formula  space group  method  estimated electronic band gap [eV]
Cr3FeHf3Po3TeZr  No. 216  ML-GW (G0W0@HSE06)  0.52
K2YNb5O15  P4/mbm  ML-DFT-HSE06  3.40
FeGaTe3  No. 14  ML-DFT-HSE06  0.92
Hf3Mg2O12Zr2  No. 2  ML-DFT-HSE06  5.88
LiCuGa2S4  I-4  ML-DFT-HSE06  2.97
BiLa2Rb2Sb  No. 156  ML-DFT-HSE06  0.00
C12H10Br2CdN4S2  C2/c  ML-DFT-HSE06  3.53
Cl2CsO6  No. 15  ML-DFT-HSE06  0.87
Cu7O3  P4/mmm  ML-DFT-HSE06  0.59
AcBi8O48Sc7Sr16  No. 2  ML-DFT-HSE06  3.36
Nb2PtSe4  No. 12  ML-DFT-HSE06  0.00
S3Zr2  No. 70  ML-DFT-HSE06  0.00
Sr2IrGe2  C2/m  ML-DFT-HSE06  0.00
K7N7OTi4  No. 26  ML-DFT-HSE06  2.91
MgO3Zn2  No. 62  ML-DFT-HSE06  3.31
Mo3O14V2  No. 143  ML-HSE06+D3  3.06